These calculated values have been blurred a little, so none is exact

According to approximate HSE06, Hf on In's site next to Mg on In's site in bixbyite In2O3 has an association energy for Hf_In(+1) + Mg_In(-1) → Hf_In–Mg_In(0) of 1.03 eV.
At the approximate HSE06 level, the H interstitial and one O atom in place of a host N atom side by side in beta-Si3N4 (space group P63/m) shows a binding energy (positive if they attract) (O_N(+1) + H_i(+1) → O_N–H_i(+2)) of -0.98 eV.
At the approximate HSE06 level, a nearest-neighbor pair of Ga in place of one Al atom and a C_O substitution in corundum (Al2O3) shows a +2/0 thermodynamic level (from VBM) of 2.65 eV.
According to approximate HSE06, the S-on-O substitution and one Be atom in place of a host Ga atom side by side in β-Ga2O3 (space group C2/m) has a binding energy of the neutral pair of 0.73 eV.
According to approximate HSE06, Hf on In's site next to a vacancy of Ga in InGaZnO4 (space group P2/m) (an ordered alloy) (remark: Hf_In–v_Ga can rearrange into a lower defect; v_Ga can rearrange into a lower defect) has an energy gain upon Hf_In(+1) + v_Ga(-3) → Hf_In–v_Ga(-2) of 1.3 eV.
According to approximate HSE06, a nearest-neighbor pair of Y on the Zr site and substitutional Y on the Hf sublattice in HfZrO4 (space group Pc) (an ordered alloy) (remark: the host may rearrange around Y_Hf–Y_Zr(+2); the host may rearrange around Y_Hf(+1); the host may rearrange around Y_Zr(+1)) has a binding energy of the pair in charge state +2 of 1.16 eV.
At the approximate r2SCAN level, Pt in interstitial configuration in the 0 charge state in rhombohedral YOF shows a long-range migration barrier (within the (0 0 1) plane) of 1.52 eV.
At the approximate HSE06 level, the nearest-neighbour pair of the F-on-O substitution and the Ti-on-Zr substitution in monoclinic ZrO2 shows an equilibrium binding energy at mid-gap of 0.13 eV.
According to approximate HSE06, Ca on Hf's site next to Lu on Hf's site in monoclinic HfO2 (space group P21/c) (remark: the host may rearrange around Ca_Hf–Lu_Hf(-1)) has a transition level above valence band (-1/-3) of 1.75 eV.
At the approximate HSE06 level, the C_O-Li_i complex in α-quartz SiO2 (remark: the host may rearrange around C_O–Li_i(+3); C_O–Li_i(+3) may not be converged) shows a stabilization energy of the pair in C_O(+2) + Li_i(+1) → C_O–Li_i(+3) of -1.94 eV.
At the approximate HSE06 level, the As_Si-Cl_i pair in silicon shows a (+2/0) level measured from the valence band maximum of -0.07 eV.